# Machine-learning estimates for known or invented materials (not calculations)

Calculations on hexagonal HfTiNbSnB₅ (P6̄m2) with ML-r2SCAN+D4 yield a shear modulus of 140 GPa.

With ML-r2SCAN, we obtain for trigonal Li₂RaSiO₄ (P3₁21) a shear modulus of 48 GPa.

Calculations on NbGa3B2 (P3m1) with ML-r2SCAN yield a shear modulus of 70 GPa.

Calculations on orthorhombic Mg₂InAsTe₂ (Cmc2₁) with ML-r2SCAN+rVV10 yield a shear modulus of 16 GPa.

With ML-r2SCAN+U, we obtain for monoclinic Cu₈Ga₁₅SbO₃₂ (C2/m) a shear modulus of 67 GPa.

With ML-r2SCAN, we obtain for triclinic RbLiBiF₆ (P1̄) a shear modulus of 13 GPa.

With ML-r2SCAN, we obtain for TiGa3Pt3Pb (I-4c2) a shear modulus of 38 GPa.

Calculations on tetragonal C₆H₄MoN₆O₈Zn₂ (I4̄2m) with ML-r2SCAN+rVV10 yield a shear modulus of 8 GPa.

Calculations on orthorhombic CsTmCdTe₃ (Cmcm) with ML-r2SCAN+rVV10 yield a shear modulus of 15 GPa.

Calculations on orthorhombic C₆H₁₄N₄ (Pbca) with ML-r2SCAN+rVV10 yield a shear modulus of 6 GPa.

With ML-r2SCAN, we obtain for orthorhombic W₁₅CoRu₄₈ (Fmm2) a shear modulus of 175 GPa.

Calculations on tetragonal CsLiZnPo₂ (I4̄m2) with ML-r2SCAN+rVV10 yield a shear modulus of 13 GPa.

Calculations on rhombohedral Cr₃Se₂O₇Br₃ (R3m) with ML-r2SCAN+U+rVV10 yield a shear modulus of 24 GPa.

With ML-r2SCAN+rVV10, we obtain for In3Ni3As2P4Ru6 (Pnma) a shear modulus of 82 GPa.

Calculations on orthorhombic BaAu₂VS₄ (I222) with ML-r2SCAN+rVV10 yield a shear modulus of 12 GPa.

With ML-r2SCAN, we obtain for rhombohedral Ni₅Cu₂Sn (R32) a shear modulus of 65 GPa.

With ML-r2SCAN, we obtain for hexagonal GdCd₂ (P6/mmm) a shear modulus of 31 GPa.

Calculations on hexagonal KAl₂GeAs (P6₃mc) with ML-r2SCAN+rVV10 yield a shear modulus of 33 GPa.

With ML-r2SCAN, we obtain for hexagonal Ba₃ReN₃ (P6₃/m) a shear modulus of 22 GPa.

Calculations on Cr2ZnNi9 (P4/mmm) with ML-r2SCAN yield a shear modulus of 99 GPa.

Calculations on monoclinic GaCl₄F₆ (P2₁/c) with ML-r2SCAN+rVV10 yield a shear modulus of 8 GPa.

Calculations on orthorhombic Y₄Sb₃Se (Pmmm) with ML-PBEsol yield a shear modulus of 42 GPa.

With ML-r2SCAN, we obtain for orthorhombic Sr₅O₄ (Cmcm) a shear modulus of 39 GPa.

With ML-r2SCAN+rVV10, we obtain for MnSiS4 (C2/m) a shear modulus of 29 GPa.